# Approximate values from a learned model for known or invented materials

| crystal | space group | functional | conduction spin splitting coefficient α [eV Å] |
|---|---|---|---|
| RhTiSbO6 | #149 | ML-r2SCAN + SOC | 0.064 |
| Bi2SnO4 | #166 | ML-r2SCAN + SOC | 0.000 |
| PbPdO4 | #88 | ML-r2SCAN + SOC | 0.000 |
| C2H7NO2S | #14 | ML-r2SCAN + SOC | 0.000 |
| N6H6S6 | #14 | ML-r2SCAN + SOC | 0.000 |
| CsBrI | #12 | ML-r2SCAN + SOC | 0.000 |
| CaAl3SiN5 | R3 | ML-r2SCAN + SOC | 0.052 |
| BaPb5O6 | #12 | ML-r2SCAN + SOC | 0.000 |
| Sr3MoO6 | R-3 | ML-r2SCAN + SOC | 0.000 |
| C26H18I2N2Pd | #2 | ML-r2SCAN + SOC | 0.000 |
| NaTlPbCl4 | #74 | ML-r2SCAN + SOC | 0.000 |
| Fr2KTlCl6 | #225 | ML-r2SCAN + SOC | 0.000 |
| LiCa2AlO4 | #11 | ML-r2SCAN + SOC | 0.000 |
| CaYO3 | #146 | ML-r2SCAN + SOC | 0.070 |
| BaMgAsF | #129 | ML-r2SCAN + SOC | 0.000 |
| NaCr2RhO8 | C2/m | ML-r2SCAN + SOC | 0.000 |